- Mg3Ga2O6 (P21): an ML model of an optimally tuned hybrid with spin-orbit coupling estimated band gap E_g 6.1 eV
- Ba2V2O7 (Immm): ML-G0W0 with spin-orbit coupling estimated band gap E_g 5.1 eV
- PbPt2SnZr4 (P4/mmm): ML-HSE06 estimated band gap E_g 0.0 eV
- Tm2Ti2O7 (C2/m): ML-HSE06 (remark: 4f levels left out) estimated band gap E_g 5.7 eV
- CsRb3Li6Ag2Bi4 (P42): ML-HSE06 estimated band gap E_g 1.0 eV
- orthorhombic ErPS (Pnma): ML-HSE06 (remark: 4f levels left out) estimated band gap E_g 0.6 eV
- PbNdO(PO4) (P2/c): ML-GW (G0W0@r2SCAN) (remark: 4f levels left out) estimated band gap E_g 5.8 eV
- trigonal CaB16N16 (P3m1): ML-DD-r2SCANH estimated band gap E_g 3.1 eV
- tetragonal MgCdSi2Sb4 (I-4): ML-HSE06 estimated band gap E_g 1.3 eV
- K8Zn4Se7S (P1): ML-HSE06+D3 estimated band gap E_g 3.0 eV
- monoclinic Lu2Pr2SrO7 (P21): ML-HSE06 (remark: 4f levels left out) estimated band gap E_g 5.7 eV
- tetragonal GdBa3Te2O9 (I4/mmm): ML-HSE06 estimated band gap E_g 0.0 eV
- orthorhombic SnZnRb4Sb2Te2 (Pccm): ML-HSE06 estimated band gap E_g 1.1 eV
- (OF2)(PF5) (C2/m): ML-HSE06 estimated band gap E_g 6.0 eV
- monoclinic AlNaGe2P4 (Pc): ML-GW (G0W0@r2SCAN) estimated band gap E_g 1.9 eV
- TaNbInO6 (P-31c): ML-HSE06 estimated band gap E_g 0.2 eV
- Cs2In2As2O (C2/m): ML-HSE06 estimated band gap E_g 1.7 eV
- monoclinic CrKCsO4 (P21/m): ML-HSE06 estimated band gap E_g 4.7 eV
- monoclinic K2Cu(SO4)2·6H2O (P21/c): ML-HSE06 estimated band gap E_g 4.6 eV
- BaBiP (Pna21): ML-HSE06 estimated band gap E_g 0.1 eV
- triclinic C16H19SrO3S (P1): ML-HSE06 estimated band gap E_g 3.7 eV
- tetragonal Ru3Na8K4O12 (I4/m): ML-HSE06 estimated band gap E_g 1.9 eV
- orthorhombic SnBaTe3 (Cmce): ML-GW (G0W0@HSE06) estimated band gap E_g 0.6 eV
- orthorhombic Cr3Cu2GeS8 (Pmna): ML-HSE06 estimated band gap E_g 0.1 eV